At the ML-r2SCAN+rVV10 level, Mo(110) on V2O5(001) (shcherbinaite structure) (remark: this method failed a lab check) shows an ideal work of separation (W$_{sep}$) of 2.61 J/m². At the ML-r2SCAN+rVV10 level, Zn (0001) deposited on AlPO$_4$ (10$\bar{1}$2) (remark: this method failed a lab check) shows an ideal work of separation (W$_{sep}$) of 0.29 J/m². According to ML-r2SCAN+rVV10, Co(0001) on TiSi2(111) (C54 structure) (remark: this method failed a lab check) has an ideal work of separation (W$_{sep}$) of 3.62 J/m². At the ML-r2SCAN+rVV10 level, K (110) deposited on tetragonal zirconia-structured ZrO$_2$ (001) (remark: this method failed a lab check) shows an ideal work of separation (W$_{sep}$) of 0.57 J/m². According to ML-r2SCAN+rVV10, Al(001) on Pd2Si(11−21) (Fe2P structure) (remark: this method failed a lab check) has an ideal work of separation (W$_{sep}$) of 2.68 J/m². According to ML-r2SCAN+rVV10, CuAu (101) deposited on Sr-terminated SrSnO$_3$ (010) (remark: this method failed a lab check) has an ideal work of separation (W$_{sep}$) of 0.82 J/m². At the ML-r2SCAN+rVV10 level, NiAl (110) deposited on BP (110) (remark: this method failed a lab check) shows an ideal work of separation (W$_{sep}$) of 2.17 J/m². At the ML-r2SCAN+rVV10 level, Os (0001) deposited on W-terminated WC (0001) (remark: this method failed a lab check) shows an ideal work of separation (W$_{sep}$) of 6.24 J/m².